Estimates for ideal, clean interfaces

We ran ML-estimated r2SCAN+rVV10 on an orthorhombic MoO3(100)/tetragonal Dy2O2Te(102) junction and found that its work of interfacial separation is 0.9 J/m².

We ran ML-estimated r2SCAN+rVV10 on a D0a Cu3Al(001)/monoclinic LaNbO4(110) junction (remark: this method failed a lab check: work of separation) and found that its work of interfacial separation is 1 J/m².

We ran ML-estimated r2SCAN+rVV10 on a cubic NiMnSb(111)/pyrite-type PdAs2(111) junction and found that its work of interfacial separation is 2.9 J/m².

When F-43m GaAs(100) on Fdd2 Sr3P4(100) is calculated with ML-estimated r2SCAN+rVV10, the work of interfacial separation is 1.8 J/m².

When a hexagonal LaZn5(10-10)/layered perovskite Ca3Ti2O7(100) junction is calculated with ML-estimated r2SCAN+rVV10 (remark: this method failed a lab check: work of separation), the work of interfacial separation is 1.1 J/m².

We ran ML-estimated r2SCAN+rVV10 on a rhombohedral AgScO2(0001)/rhombohedral NaRhO2(0001) junction and found that its work of interfacial separation is 2.4 J/m².

When Pbam Ru5Si3(110) on I4/mcm AgAuF4(110) is calculated with ML-estimated r2SCAN+rVV10 (remark: this method failed a lab check: work of separation), the work of interfacial separation is 2 J/m².

We ran ML-estimated r2SCAN+rVV10 on P6/mmm ThNi2(0001) on C2/m Ni3Sn4(001) and found that its work of interfacial separation is 3.4 J/m².

We ran ML-estimated r2SCAN+rVV10 on I4/mcm Ta2Ni(101) on R-3m NaLuS2(10-14) (remark: this method failed a lab check: work of separation) and found that its work of interfacial separation is 1.6 J/m².

We ran ML-estimated r2SCAN+rVV10 on a body-centered cubic Li(110)/trigonal CaMg2Bi2(0001) junction (remark: this method failed a lab check: work of separation) and found that its work of interfacial separation is 1 J/m².

We ran ML-estimated r2SCAN+rVV10 on a wurtzite CuI(10-10)/trigonal AgScSe2(10-14) junction and found that its work of interfacial separation is 0.3 J/m².

We ran ML-estimated r2SCAN+rVV10 on a body-centered cubic W(100)/tetragonal BaTe2(101) junction (remark: this method failed a lab check: work of separation) and found that its work of interfacial separation is 2.7 J/m².